{"formula": "MgIr5Zn6", "sg": "Immm", "case": "(101) surface", "xc": "ML-RPBE", "RPBE-calculated adsorption energy E_ads for COOH [eV]": -1.3}
{"formula": "InBi", "sg": "F-43m", "case": "In and Bi on each other's sites, charge: 0", "xc": "ML-r²SCAN", "formation energy of a close antisite pair [eV]": 1.1}
{"formula": "strontium cyanamide(210) surface", "sg": "Pnma, No. 62", "case": "from the bulk band edges", "xc": "ML-r²SCAN", "ionisation energy [eV]": 5.0}
{"formula": "Ba0.5Pb0.5Zr0.25Hf0.75O3–LaScO3 heterointerface, coherently strained to (001)-oriented Ba0.5Pb0.5SnO3", "xc": "an ML model of a dielectric-dependent hybrid+SOC", "remark": "this method failed a lab check", "electron barrier from the first layer into the second layer [eV]": 1.4}
{"formula": "Ra2ErO3F", "sg": "P4/nmm, No. 129", "xc": "ML-HSE06", "remark": "4f levels left out", "predicted energy gap [eV]": 4.7}
{"formula": "cubic Ni3Ge(110) on monoclinic HfZrO4(001) [ferroelectric hafnia (100)], coincidence cell 3", "xc": "ML-r2SCAN+rVV10", "remark": "this method failed a lab check", "W_sep [J/m^2]": 1.9}
{"formula": "amorphous Ta56Mo27La17 oxide", "xc": "ML-r2SCAN with HSE06's shift", "remark": "a learned potential made the glass; this method failed a lab check", "predicted Tauc optical gap [eV]": 4.2}
{"formula": "UFe3Ge2(001) surface", "sg": "C2/m, No. 12", "xc": "ML-PBEsol", "WF [eV]": 3.8}
{"formula": "Ta7Co6B8", "sg": "P6/m, No. 175", "xc": "ML-r²SCAN", "elastic shear modulus [GPa]": 181}
{"formula": "Cmcm ZrSi2(010) on P-4m2 HgCdTe2(100) [zincblende (110)]", "xc": "ML-r2SCAN+rVV10 with HSE06 band edges", "remark": "this method failed a lab check", "n-type Schottky barrier [eV]": -0.3}
{"formula": "MgFeRhO4(001) surface", "sg": "Imma, No. 74", "xc": "ML-r2SCAN+U", "ionisation energy [eV]": 5.1}
{"formula": "amorphous tantalum-arsenic-sulfur (37 at.% Ta, 23 at.% As and 40 at.% S)", "xc": "ML-r²SCAN", "remark": "a learned potential made the glass", "dielectric constant κ (static)": 18}
{"formula": "Mo alloyed with H (T = 500 K)", "xc": "ML-r²SCAN", "ΔG_seg at grain boundaries [eV]": -0.9}
{"formula": "RhZr", "sg": "Pnma", "case": "Rh and Zr on each other's sites, charge: 0", "xc": "ML-r²SCAN", "formation energy of a close antisite pair [eV]": 3.6}
{"formula": "RuAl(110) on In2O3(110) (bixbyite structure)", "xc": "ML-r2SCAN+rVV10 with HSE06 band edges", "n-type Schottky barrier [eV]": -0.4}
{"formula": "monolayer WS2 on Ti3C2Cl2", "xc": "ML-r2SCAN+rVV10 with HSE06 band edges", "remark": "this method failed a lab check", "n-type Schottky barrier [eV]": 0.8}